orthorhombic Nb2MgS4 in Imm2 (at 300 K) was studied in ML-r2SCAN, where its isotope-pure lattice thermal conductivity (LTC) equals 14.9 W/mK. Within ML-r2SCAN, trigonal Pd2La4Ca6O17 in P312 (at 300 K) is found to have an isotope-pure lattice thermal conductivity (LTC) of 1.92 W/mK. Within ML-r2SCAN, rhombohedral Ga2Zn5O8 in R3m (at 300 K) is found to have an isotope-pure lattice thermal conductivity (LTC) of 16.6 W/mK. Within ML-r2SCAN+rVV10, orthorhombic ZrCaN2 in Cmme is found to have an average lattice thermal conductivity κL at room temperature without isotope scattering (Boltzmann transport equation, r2SCAN) of 12.4 W/mK. rhombohedral Cu9Na6K2FrAs6 in R-3m (at 300 K) was studied in ML-r2SCAN+rVV10, where its isotope-pure lattice thermal conductivity (LTC) equals 0.90 W/mK. Within ML-r2SCAN, monoclinic Ga4HgAs4S in Cm (temperature: 300) is found to have an average lattice thermal conductivity κL at room temperature without isotope scattering (Boltzmann transport equation, r2SCAN) of 4.3 W/mK. Within ML-r2SCAN, monoclinic Rb2Cs2P2O7 in C2/m (at 300 K) is found to have an isotope-pure lattice thermal conductivity (LTC) of 0.68 W/mK. rhombohedral Zn3N2 in R-3c (at 300 K) was studied in ML-r2SCAN, where its isotope-pure lattice thermal conductivity (LTC) equals 4.0 W/mK.